Values estimated by a neural network for materials that may not exist

Crystal; Symmetry; Case; Method; Workfunction [eV]
Sc₃Ti₄N₈ (101̄1); No. 166; -; ML-r²SCAN; 3.98
NiCu8; I4/mmm; (110) surface; ML-PBEsol; 4.70